Estimates, from a fitted model

compound | ML-estimated static dielectric constant
tetragonal strontium europium niobium oxide Sr2EuNbO6 (I4/m, tetragonal) 33
tetragonal SmBiS2O (P4/nmm, tetragonal) 67
magnesium iridium sulfide MgIrS3 12
Bi0.15Y0.85VO4 14
Y3Hf3Ta5Mo2O29 25
zirconium rhenium bromide Zr0.8Re0.2Br2.87 7.0
Y3AlS3O3 14
La0.3Ca0.7FeO3 29
Ca6Dy3Sb3As4O28 13
AlCa2O6Sb 16
tetragonal lead titanium hafnium oxide PbTi0.4Hf0.6O3 (P4mm, tetragonal) 280
copper iron oxide Cu0.99Fe0.01O 12
GaSi2HO6 6.5
Pb0.3Cd0.7F2 12
yttrium manganese iodide YMnI3 8
Ti0.245Fe0.005Zr0.25Hf0.25Sn0.25O2 27
P-3m1 Ba5Sb2Ta2O15 21
K6Rb6Tb2Se3Cl30 6.5
Na3PO4 6.7
ZrMoO4 26
cubic strontium hafnium titanium oxide SrHf0.76Ti0.24O3 (Pm-3m, cubic) 54
Ba2NiGe2O7 9
sodium iridium selenide Na2IrSe3 12
cadmium lanthanum niobium oxide Cd3LaNb3O12 34
LuTaHfO6 22
AsSCl9 5.6
NbNdO6Ti 35
lead titanium zirconium selenide PbTi0.75Zr0.25Se3 80
K2Sb2MoS7 19
NdIn2Cu2BrO6 14
Ba2Tb0.92Tm0.08TaCe0.018O6.04 35
Tb2Se2O 18